At the ML-r2SCAN+rVV10 level, La4Te2SeS (P2/m) shows a bulk modulus K of 69 GPa.
According to ML-r2SCAN with HSE06's shift, amorphous Zr0.51Si0.44P0.05Ox (remark: a learned potential made the glass; this method failed a lab check) has an estimated band gap energy by the Tauc method of 5.53 eV.
According to ML-HSE06 hybrid DFT, FeSb(P2O7)2 (100) (Pna2_1) (from the bulk band edges) has an ionisation energy of 10.12 eV.
According to ML-r2SCAN meta-GGA, a dilute Zn dopant in β-wolfram has an enthalpy of solution from the pure element of 0.99 eV.
At the ML-r2SCAN meta-GGA level, Ca3BN3 (P4/mmm) (T/K = 300) shows a κ_L (isotopically pure) of 9.7 W/m·K.
At the ML-r2SCAN meta-GGA level, amorphous In0.92P0.08Ox (remark: a learned potential made the glass) shows an ε_s of 15.4.
According to ML-HSE06 hybrid DFT, DyMoO4Br (P-1) (remark: 4f levels left out) has an estimated energy band gap of 2.88 eV.
At the ML-r2SCAN meta-GGA level, BaSeO4 (Pbcn) shows an estimated energy band gap of 4.31 eV.
At the ML-r2SCAN meta-GGA level, a neutral Fe vacancy in FePt (P4/mmm) (Fe-rich) shows a formation energy of 1.34 eV.
According to ML-RPBE, ZrIrZn5 (001) (P4/mmm) has a RPBE-calculated hydrogen adsorption energy ΔE_H* of -0.19 eV.
At the ML-HSE06 hybrid DFT level, amorphous Al70Si27Ta3 oxide (remark: a learned potential made the glass) shows an estimated band gap (tail states included) of 5.46 eV.
At the ML-r2SCAN with hybrid band edges level, amorphous P0.5Si0.5O1.37N0.59 on 4H-SiC (remark: a learned potential made the glass; this method failed a lab check) shows an electron tunneling barrier of 3.47 eV.
According to ML-r2SCAN meta-GGA, Nd2W2O7(MnO3)2 (P-1) has a valence-band hole effective mass of 7.9 m_e.
According to ML-r2SCAN meta-GGA, amorphous Ge65B35 (remark: a learned potential made the glass) has a mass per unit volume of 5.14 g/cc.
According to ML-r2SCAN+rVV10, the As_Se + Se_As antisite pair in GeAsSe3 (P-31m) (charge: 0) has a site-exchange energy for two neighboring atoms of 1.13 eV.
At the ML-RPBE level, Pb5O4 (110) (F-43m) shows a RPBE-calculated oxygen adsorption energy ΔE_O* of 1.52 eV.
According to ML-r2SCAN meta-GGA, BiSiTe3 (P1) has an optical dielectric constant calculated with r2SCAN of 12.5.
At the ML-r2SCAN+rVV10 with HSE06 band edges level, V3Sn(111) [Pm-3n]/CaO(100) [Fm-3m] (remark: this method failed a lab check) shows a φ_Bn of 1.16 eV.
At the ML-r2SCAN with HSE06 band edges level, Hf2Si on 4H-SiC(000-1) (remark: this method failed a lab check) shows a φ_Bn of 1.05 eV.
According to ML-r2SCAN meta-GGA, Ba2SrAl6O12 (P2_1/m) has a valence-band hole effective mass of 6.1 m_e.
At the ML-r2SCAN+rVV10 level, Mg(0001) on a TaN(10−11) (ε-TaN type) substrate (remark: this method failed a lab check) shows an ideal work of separation of 2.12 J m⁻².
At the ML-r2SCAN+rVV10 with HSE06 band edges level, the monolayer GaTe/Ni(111) interface (remark: this method failed a lab check) shows a φ_Bn of 0.70 eV.
According to ML-r2SCAN+rVV10, KCu3In6GeTe13 (P2_1/m) has a Tr(κ_L)/3 of the isotopically pure material at room temperature (BTE, r2SCAN functional) of 0.54 W/m·K.
At the ML-r2SCAN meta-GGA level, Fe2PtGa3 (C2/m) shows a formation energy per atom of -0.24 eV/atom.
At the ML-DFT (PBEsol) level, the (312) surface of Ca6Mg3Al9Pt4 (C2/m) shows a surface energy of 1.03 J m⁻².
According to ML-r2SCAN+rVV10, Ga2AlCrS6 (C2/c) has a shear elastic modulus of 44.6 GPa.
According to ML-r2SCAN+rVV10 with HSE06 band edges, Ag(110) [Fm-3m]/ZrCoBi(110) [F-43m] (remark: this method failed a lab check) has a φ_Bn of 0.70 eV.
According to ML-r2SCAN meta-GGA, O in Ag at 700 K has a ΔG_seg at grain boundaries of -0.34 eV.
According to ML-r2SCAN meta-GGA, Ti3CTe3 (P21/m) has a shear elastic modulus of 34.7 GPa.
According to ML-r2SCAN meta-GGA, RuPt (102) (P4/nmm) has a workfunction of 5.25 eV.
At the ML-r2SCAN meta-GGA level, Cs2NaNH6 (P-3m1) shows an electron effective mass of 0.65 m_e.
At the ML-r2SCAN+rVV10 level, CuZn(110) on NiGe(111) (MnP structure) (remark: this method failed a lab check) shows an ideal work of separation of 2.47 J m⁻².